{"formula": "cubic niobium metal", "sg": "Im-3m, no. 229", "case": "dilute Ga impurity", "xc": "ML-r²SCAN", "E_sol relative to the pure solute element [eV]": -0.79}